Estimates, from a fitted model

# ML-estimated elastic stiffness constant C12 [GPa]; ML-estimated formation energy [eV atom⁻¹]; ML-estimated thermal conductivity [W m⁻¹ K⁻¹]
BiTe0.97Se0.03Br, 16 -0.44 0.66
Br3CdH4N, 14 -0.70 0.9
Ba3H8Zn, 18 -0.51 2.3
cubic Ca3FeNb2O9 [No. 221], 100 -3.00 2.1
TlZnF3 [Pm-3m], 58 -2.31 1.9
Cu0.98Au0.02, 120 -0.01 340
FeLa2Se4, 44 -1.73 1.2
Cu2FeGa2O6, 120 -1.63 4.6
Bi4GaO10V, 37 -1.67 1.1
Sr4As2S, 14 -1.57 1.2
NaBr0.9Cl0.1, 11 -1.88 1.9
Ga3Yb2, 29 -0.59 12
KRbF2, 15 -2.91 2.1
P0.3Bi0.7, 28 0.03 6.4
F11Hf2TlZn, 36 -3.44 1.1
Br3F19Rb3Tl, 10 -1.55 0.64